1. monoclinic Ce1 Rb2 Se3 (C2/m, #12), at 300 K: ML-r2SCAN+rVV10 median phonon mean free path for heat conduction 16.8 nm
2. CaMn2As2 (I4/mmm), at 300 K: ML-DFT-r2SCAN median phonon mean free path for heat conduction 8.7 nm
3. monoclinic As9 P1 Sn4 Zn1 (Cc, #9), at 300 K: ML-DFT-r2SCAN median phonon mean free path for heat conduction 93 nm
4. orthorhombic Ba2 C2 F3 Gd1 O6 (Pbcn, #60), at 300 K: ML-DFT-r2SCAN median phonon mean free path for heat conduction 20.9 nm
5. triclinic Al2 S1 Se3 Zn1 (P1, #1), at 300 K: ML-r2SCAN+rVV10 median phonon mean free path for heat conduction 148 nm
6. monoclinic ordered CuIn₀.₅Ga₀.₅TeO (C2, #5), at 300 K: ML-r2SCAN+rVV10 median phonon mean free path for heat conduction 42 nm
7. orthorhombic Ba2 In1 La1 Te5 (Cmc2₁, #36), at 300 K: ML-DFT-r2SCAN median phonon mean free path for heat conduction 16.8 nm
8. orthorhombic F9 Gd1 Mg1 Zn2 (Pnma, #62), at 300 K: ML-DFT-r2SCAN median phonon mean free path for heat conduction 16.0 nm
9. CaFe2O4-type BaLa₂O₄, at 300 K: ML-DFT-r2SCAN median phonon mean free path for heat conduction 10.6 nm
10. trigonal Mn3 O12 Tb1 Ti1 V1 (P3m1, #156), at 300 K: ML-r2SCAN+U median phonon mean free path for heat conduction 27.4 nm
11. orthorhombic As1 O2 Tl1 (Ama2, #40), at 300 K: ML-DFT-r2SCAN median phonon mean free path for heat conduction 5.1 nm
12. triclinic Ga2 La2 Ra1 S10 Sr3 (P1̄, #2), at 300 K: ML-DFT-r2SCAN median phonon mean free path for heat conduction 22.0 nm
13. tetragonal Mn1 O4 Sb2 (P4₂/m, #84), at 300 K: ML-r2SCAN+U median phonon mean free path for heat conduction 17.5 nm
14. rhombohedral Nb5 O23 Tc3 (R3, #146), at 300 K: ML-r2SCAN+U median phonon mean free path for heat conduction 7.2 nm
15. Rb2PrCl5 (Pnma), at 300 K: ML-r2SCAN+rVV10 median phonon mean free path for heat conduction 12.7 nm
16. Ho6CrO12 (R-3), at 300 K: ML-DFT-r2SCAN median phonon mean free path for heat conduction 28.3 nm
17. cubic H6 Na1 Ru1 Sc1 (F4̄3m, #216), at 300 K: ML-DFT-r2SCAN median phonon mean free path for heat conduction 27.5 nm
18. tetragonal Gd2 O5 Pt1 Sr1 (P4/mbm, #127), at 300 K: ML-DFT-r2SCAN median phonon mean free path for heat conduction 4.8 nm
19. rhombohedral CdBr₂ (cadmium bromide) (R3̄m, #166), at 300 K: ML-r2SCAN+U+rVV10 median phonon mean free path for heat conduction 15.0 nm
20. triclinic Cl10 Pt1 Y6 (P1̄, #2), at 300 K: ML-r2SCAN+rVV10 median phonon mean free path for heat conduction 29.1 nm
21. YTaO4 (C2/c), at 300 K: ML-DFT-r2SCAN median phonon mean free path for heat conduction 22.1 nm
22. rhombohedral Cr2 In1 O6 Y1 (R3, #146), at 300 K: ML-r2SCAN+U median phonon mean free path for heat conduction 113 nm
23. Cd10Te7Se2S (P-4m2), at 300 K: ML-r2SCAN+rVV10 median phonon mean free path for heat conduction 88 nm
24. orthorhombic Bi1 Ca2 Ga1 S5 (Cmc2₁, #36), at 300 K: ML-r2SCAN+rVV10 median phonon mean free path for heat conduction 11.8 nm